Machine-learning estimates for real and hypothetical materials

ML-r²SCAN+U shifted to the HSE06 gap predicts that monoclinic Na2ZnNiF6 (space group P2_1/c) has an efficiency of an ideal solar cell 0.5 μm thick by direct absorption of 0 %.
ML-r²SCAN+rVV10 shifted to the HSE06 gap predicts that trigonal CsTlSrCl6 (space group P312) has an efficiency of an ideal solar cell 0.5 μm thick by direct absorption of 0 %.
ML-r²SCAN shifted to the HSE06 gap+SOC gives monoclinic RuAsO3 (space group P2_1/m) an efficiency of an ideal solar cell 0.5 μm thick by direct absorption of 20 %.
ML-r²SCAN shifted to the HSE06 gap predicts that orthorhombic Na2SeO4 (space group Fddd) has an efficiency of an ideal solar cell 0.5 μm thick by direct absorption of 0 %.
ML-r²SCAN shifted to the HSE06 gap gives rhombohedral Cs2KRh3F12 (space group R-3m) an efficiency of an ideal solar cell 0.5 μm thick by direct absorption of 2 %.
ML-r²SCAN shifted to the HSE06 gap+SOC gives rhombohedral CaBi6S10 (space group R-3m) an efficiency of an ideal solar cell 0.5 μm thick by direct absorption of 21 %.
ML-r²SCAN+U shifted to the HSE06 gap gives monoclinic GdW5O8 (space group P2_1/c) an efficiency of an ideal solar cell 0.5 μm thick by direct absorption of 24 %.
ML-r²SCAN+rVV10 shifted to the HSE06 gap predicts that triclinic Cs3I2Br (space group P-1) has an efficiency of an ideal solar cell 0.5 μm thick by direct absorption of 0 %.
ML-r²SCAN shifted to the HSE06 gap gives orthorhombic ZnSnP14 (space group Pnma) an efficiency of an ideal solar cell 0.5 μm thick by direct absorption of 17 %.
ML-r²SCAN+rVV10 shifted to the HSE06 gap predicts that monoclinic C14H12I2N2O4 (space group C2/c) has an efficiency of an ideal solar cell 0.5 μm thick by direct absorption of 0 %.
ML-r²SCAN shifted to the HSE06 gap predicts that trigonal Cs2RbCrH6 (space group P-3m1) has an efficiency of an ideal solar cell 0.5 μm thick by direct absorption of 0 %.
ML-r²SCAN+rVV10 shifted to the HSE06 gap gives orthorhombic BaYAgS3 (space group Cmcm) an efficiency of an ideal solar cell 0.5 μm thick by direct absorption of 3 %.